All values below are estimates from a machine-learned model of what the named method would give, not calculations or measurements. Some random noise has been added.

Note on a defect pair in SiGe, ordered as zinc blende (the real alloy is random) with interstitial Hf next to Nb at a site normally held by Ge: neutral-state binding energy with ML-HSE06 is 1.8 eV.
The ML-HSE06 number for the pair binding strength (energy by which the neutral pair lies below its separate neutral constituents) of a single Ta interstitial in the first coordination shell of La substituting for Ge in SiGe, ordered as zinc blende (the real alloy is random) is about 2.4 eV.
The short answer is that the ML-HSE06 capture energy (drop in energy on adding one neutral interstitial to the neutral cluster) for Si containing a single Cu interstitial attached to a cluster of four Bi substituted next to a vacancy is 0.9 eV.
This section concerns the 1NN complex of the Co-on-Si substitution with a single Li atom replacing Si in SiGe, ordered as zinc blende (the real alloy is random), whose neutral-state binding energy in ML-HSE06 is 0.2 eV.
Q: What is the ML-HSE06 neutral binding energy (referenced to the two isolated neutral defects, positive if pairing is favoured) for SiGe, ordered as zinc blende (the real alloy is random) with substitutional Fe on the Si site sitting right next to an interstitial O atom? A: 0.46 eV.
For the binding energy (separated minus paired, all defects neutral) for the W_Si substitutional defect with substitutional Mg on the Ge site as its nearest neighbour in SiGe (F-43m), the ML-HSE06 value is 2.1 eV.
